Neural-network predictions for known or invented materials (not simulated directly)

compound; theory; remark; formation energy E_f [eV atom⁻¹]
amorphous Si50Al42Y8 oxide; ML-r²SCAN; a learned potential made the glass; -3.1
amorphous tantalum strontium scandium oxynitride (Ta₀.₅₁Sr₀.₃₈Sc₀.₁₁O₁.₀₆₇N₀.₅₀₂); ML-r²SCAN; a learned potential made the glass; -2.5